Compound	Space group	Case	Method	Remark	Result
aluminium tetraoxycarbide (Al4CO4)	Cmc21, #36	Al-site Ti (TiAl)	ML-HSE	further charges may be stable	trap level Et − Ev (0/−) 5.3 eV
FeTeS4	Pnma	-	ML-r²SCAN+rVV10	without LO-TO splitting	top zone-centre optical mode 423 cm⁻¹